Surrogate-model predictions

When Cu on Zr's site next to interstitial Mn in monoclinic ZrO2 (P21/c) is calculated with ML-HSE06 (remark: shallow levels aren't counted), the E(-2/-3) − E_VBM is 4.43 eV.
We ran ML-estimated HSE06 on Ga on Al's site next to Sn on Al's site in 2H-AlN (remark: shallow levels aren't counted) and found that its transition level below conduction band (+1/-1) is 1.11 eV.
We ran ML-estimated HSE06 on the interstitial Ca atom [+2] in SiC (3C) and found that its diffusion barrier is 2.32 eV.
When the interstitial P atom in charge state +3 in HfO2 (monoclinic) is calculated with ML-estimated r2SCAN, the rate-limiting migration barrier is 2.48 eV.